# Approximate values from a learned model for materials that may not exist (not simulated directly)

Task: estimate the ML-HSE06 result for the (100) facet of RbNaO in Pnma (from the bulk band edges).
Answer: ionization potential 2.53 eV

Task: estimate the ML-HSE06 result for the (110) facet of Si in Fd-3m (from the bulk band edges).
Answer: ionization potential 5.46 eV

Task: estimate the ML-HSE06 result for the (001) surface of Ag2MgSiTe2Se2 in C2 (from the bulk band edges).
Answer: ionization potential 5.77 eV

Q: What does ML-HSE06 give for the (10-11) facet of Ti3N4 in R-3m (from the bulk band edges)?
A: The ionization potential is 5.71 eV.

Task: estimate the ML-r2SCAN+rVV10 result for the (100) facet of Mg3Hg6As8S15 in F-43m (from the bulk band edges).
Answer: ionization potential 5.68 eV

Q: What does ML-r²SCAN give for the (101) facet of Y6Te2Mo2SN8 in C2/m (from the bulk band edges)?
A: The ionization potential is 4.55 eV.

Task: estimate the ML-HSE06 result for the (110) surface of BaGe2O5 in P-1 (from the bulk band edges).
Answer: ionization potential 7.39 eV

Task: estimate the ML-r2SCAN+rVV10 result for the (010) facet of Cd2MgHfSe5 in Cmc2_1 (from the bulk band edges).
Answer: ionization potential 6.19 eV

Task: estimate the ML-HSE06 result for the (001) surface of La2SiO4(CO3) in P-1 (from the bulk band edges).
Answer: ionization potential 7.52 eV

Task: estimate the ML-HSE06 result for the (111) surface of Sr4AlNbO8 in Cmmm (from the bulk band edges).
Answer: ionization potential 4.86 eV

Q: What does ML-r²SCAN give for the (110) facet of MgZrPd2Bi2 in I-42d (from the bulk band edges)?
A: The ionization potential is 3.90 eV.

Task: estimate the ML-HSE06 result for the (100) facet of ordered In0.75Ga0.25As in P-43m (from the bulk band edges).
Answer: ionization potential 4.88 eV

Q: What does ML-r²SCAN give for the (0001) facet of Ca2YSbO6 in R-3 (from the bulk band edges)?
A: The ionization potential is 4.35 eV.

Q: What does ML-r2SCAN+rVV10 give for the (001) facet of C7H6NNaO3S2 in P2_12_12_1 (from the bulk band edges)?
A: The ionization potential is 5.33 eV.

Q: What does ML-HSE06 give for the (110) facet of SrBeO2 in I-42d (from the bulk band edges)?
A: The ionization potential is 5.16 eV.

Q: What does ML-HSE06 give for the (111) surface of Ba2LuTaO6 in Fm-3m (from the bulk band edges)?
A: The ionization potential is 3.69 eV.

Q: What does ML-HSE06 give for the (0001) surface of YF3 in P-3c1 (from the bulk band edges)?
A: The ionization potential is 10.57 eV.

Q: What does ML-HSE06 give for the (21-34) facet of La3TlO6 in R-3 (from the bulk band edges)?
A: The ionization potential is 5.38 eV.

Task: estimate the ML-HSE06 result for the (01-12) facet of RbLuSe2 in R-3m (from the bulk band edges).
Answer: ionization potential 4.95 eV

Task: estimate the ML-r2SCAN+U result for the (310) facet of Co7Si6O12Cl14 in I4/m (from the bulk band edges).
Answer: ionization potential 7.55 eV

Task: estimate the ML-r2SCAN+rVV10 result for the (01-18) facet of Na3Bi2SbF6 in R3m (from the bulk band edges).
Answer: ionization potential 4.08 eV

Task: estimate the ML-r²SCAN result for the (01-1) surface of NaReO4 in P-1 (from the bulk band edges).
Answer: ionization potential 8.02 eV

Task: estimate the ML-HSE06 result for the (20-1) surface of Al2SnTe in C2 (from the bulk band edges).
Answer: ionization potential 4.99 eV

Task: estimate the ML-r²SCAN result for the (10-11) facet of VKF6 in R-3 (from the bulk band edges).
Answer: ionization potential 9.73 eV